crystal, method, remark, electron barrier [eV]
P63/mmc Mo2GaC(0001) on R-3m CuAlO2(01-12), ML-r2SCAN+rVV10 with HSE06 band edges, this method failed a lab check, 1.53